Machine-learning estimates, not calculations

InAs (100) with an Y2BiO2 (001) overlayer by ML-predicted r2SCAN+rVV10 (remark: this method failed a lab check: work of separation) => work of separation 2.1 J/m²
Fm-3m Co2MnGe(110) on Fm-3m Al(111) by ML-predicted r2SCAN+rVV10 => work of separation 3.4 J/m²
Fm-3m Pd(100) on R-3m Ba3V2O8(01-12) by ML-predicted r2SCAN+rVV10 (remark: this method failed a lab check: work of separation) => work of separation 0.8 J/m²
Rb2CaH4 (001) with a BaSiO3 (001) overlayer by ML-predicted r2SCAN+rVV10 => work of separation 0.5 J/m²
KO (110) with a RbTmS2 (10-11) overlayer by ML-predicted r2SCAN+rVV10 => work of separation 0.6 J/m²
Ta (100) with a Ti4O5 (101) overlayer by ML-predicted r2SCAN+rVV10 => work of separation 3.6 J/m²
TbHg (100) with a W2B (101) overlayer by ML-predicted r2SCAN+rVV10 => work of separation 3.8 J/m²
Ag (001) on top of MgTiO3 (0001) by ML-predicted r2SCAN+rVV10 (remark: this method failed a lab check: a work of adhesion's change between two substrates) => work of separation 0.7 J/m²
La (111) on top of Ta2C (01−11) by ML-predicted r2SCAN+rVV10 (remark: this method has passed no lab check, and failed one on pairs that react) => work of separation 2.6 J/m²
ZrTe2 (0001) with an α-W (110) overlayer by ML-predicted r2SCAN+rVV10 => work of separation 1.4 J/m²
Pd2Si (10-10) with a LaSn3 (100) overlayer by ML-predicted r2SCAN+rVV10 => work of separation 2.6 J/m²
InAs (110) with a PrMg2 (110) overlayer by ML-predicted r2SCAN+rVV10 (remark: this method failed a lab check: work of separation) => work of separation 2 J/m²
TaP (001) with a VTc (100) overlayer by ML-predicted r2SCAN+rVV10 => work of separation 4.9 J/m²
ScGe (111) with a TaB (111) overlayer by ML-predicted r2SCAN+rVV10 => work of separation 3.3 J/m²
Fm-3m Pd(100) on P4/mmm TaRu(101) by ML-predicted r2SCAN+rVV10 => work of separation 4.9 J/m²
MgGeP2 (110) with a Cd (0001) overlayer by ML-predicted r2SCAN+rVV10 (remark: this method failed a lab check: work of separation) => work of separation 0.8 J/m²
Bi12SiO20 (100) with a CaO (100) overlayer by ML-predicted r2SCAN+rVV10 => work of separation 0.8 J/m²
Ni (111) on top of SnO (001) by ML-predicted r2SCAN+rVV10 (remark: this method failed a lab check: a work of adhesion's change between two substrates) => work of separation 2 J/m²
Ta5Si3 (101) with a Zr (10-11) overlayer by ML-predicted r2SCAN+rVV10 => work of separation 4.3 J/m²
ZnAl2O4 (110) with a Mg (10-11) overlayer by ML-predicted r2SCAN+rVV10 (remark: this method failed a lab check: work of separation) => work of separation 1.6 J/m²
Fm-3m ZrN(100) on P-6m2 MoC(10-10) by ML-predicted r2SCAN+rVV10 => work of separation 3.3 J/m²
Ni3B (001) with a Cu3Al (100) overlayer by ML-predicted r2SCAN+rVV10 => work of separation 3.9 J/m²
Si (111) with a Ca3GeO (110) overlayer by ML-predicted r2SCAN+rVV10 => work of separation 2.1 J/m²
BaTe3 (001) with a KMgH3 (100) overlayer by ML-predicted r2SCAN+rVV10 => work of separation 0.5 J/m²
Fd-3m Bi2Ir2O7(110) on Pm-3m LaZn(110) by ML-predicted r2SCAN+rVV10 => work of separation 3.9 J/m²
GdInO3 (10-10) with a ScPt3 (100) overlayer by ML-predicted r2SCAN+rVV10 (remark: this method failed a lab check: work of separation) => work of separation 2.3 J/m²
SrAs (10-10) with a MoP (10-11) overlayer by ML-predicted r2SCAN+rVV10 (remark: this method failed a lab check: work of separation) => work of separation 2.2 J/m²
MgBr2 (0001) with a Pt2Si3 (0001) overlayer by ML-predicted r2SCAN+rVV10 (remark: this method failed a lab check: work of separation) => work of separation 0.4 J/m²
HfH2 (101) with a ZrMo2 (100) overlayer by ML-predicted r2SCAN+rVV10 => work of separation 3.1 J/m²
LiGa (111) with an Y2C (10-14) overlayer by ML-predicted r2SCAN+rVV10 => work of separation 1.4 J/m²
Pm-3m TlCl(100) on Fm-3m Cs2PbCl6(100) by ML-predicted r2SCAN+rVV10 => work of separation 0.2 J/m²
AlF3 (0001) with a hexagonal BN (0001) overlayer by ML-predicted r2SCAN+rVV10 => work of separation 0.2 J/m²